Properties predicted by machine learning (not simulated directly)

We ran ML-r2SCAN on a (001)-oriented CoPtGa2Te6 surface (P2_1/m) and found that its γ_surf is 0.10 J/m^2. We ran ML-r2SCAN+rVV10 on YZn (110) [Pm-3m] on HfZrO4 (001) [P-1] [baddeleyite (001)], coincidence cell 2 (remark: this method failed a lab check) and found that its work of separation W_sep is 2.11 J/m^2. We ran ML-PBEsol on the (001) surface of BaAu3Al5 (Cmcm) and found that its work function φ is 2.93 eV. When RuAl (110) bonded to CaMoO4 (001) is calculated with ML-r2SCAN+rVV10 (remark: this method failed a lab check), the work of separation W_sep is 0.97 J/m^2. When BaRuIrB2 (I-4m2) is calculated with ML-r2SCAN, the E_f is -0.51 eV/atom. When a-P2O5–TeO2–ZrO2 (23.5 mol% P2O5, 39.5 mol% TeO2, 37 mol% ZrO2) is calculated with ML-r2SCAN+rVV10 (remark: a learned potential made the glass), the density is 4.31 g/cm³. When the Al0.6875Ga0.3125As0.9375Sb0.0625–Al0.3125Ga0.6875As0.4375P0.5625 heterointerface grown on Ge(001) is calculated with ML-HSE06 + spin-orbit coupling (remark: this method failed a lab check), the valence band offset of Al0.6875Ga0.3125As0.9375Sb0.0625 with respect to Al0.3125Ga0.6875As0.4375P0.5625 is 0.06 eV. When InSe (0001) [P-6m2] covered by Mo (110) [Im-3m], coincidence cell 2 is calculated with ML-r2SCAN+rVV10 with HSE06 band edges (remark: this method failed a lab check), the Ec − EF at the interface is 0.55 eV. We ran ML-r2SCAN+rVV10 on Cu (111) bonded to Sn-terminated CaSnO3 (010) (remark: this method failed a lab check) and found that its work of separation W_sep is 1.64 J/m^2. When HgBeO2 (Immm) is calculated with ML-r2SCAN, the electron band mass is 0.50 m0. When GaAlSe2Br2 (Pm) is calculated with ML-r2SCAN+rVV10, the electron band mass is 0.36 m0. We ran ML-r2SCAN+rVV10 on Rb2YInI6 (C2/c) and found that its electron band mass is 1.31 m0. We ran ML-r2SCAN on Ni65P35 amorphous alloy (at.%) (remark: a learned potential made the glass) and found that its formation energy E_f is -0.41 eV/atom. When Y4Sc6Al10Te15W5 (I-4m2) is calculated with ML-r2SCAN, the direction-averaged coefficient of linear thermal expansion (CLTE) at 300 K is 9.7 ppm/°C. When a film of VSn2 on ZnO (000-1) is calculated with ML-r2SCAN with HSE06 band edges (remark: this method failed a lab check), the Ec − EF at the interface is 0.42 eV. We ran ML-r2SCAN on a film of TiGa3 on AlAs (001) and found that its interfacial energy per unit area (γ_int) is 1.07 J/m^2.